crystal, space group, theory, remark, result
Y2Be2SiO7, C2/c, ML-r²SCAN, -, predicted band gap 5.8 eV
Ni24Pd7Pt, Pbca, ML-r²SCAN, -, predicted band gap 0.0 eV
"amorphous indium tin zinc oxide (Sn/(In+Sn+Zn) = 0.16, Zn/(In+Sn+Zn) = 0.06)", -, ML-r2SCAN+rVV10, a learned potential made the glass, Young's modulus 111 GPa
amorphous Ge0.34Te0.28Ga0.22S0.1Sb0.06, -, an ML model of a learned potential, -, density 5.0 g/cm³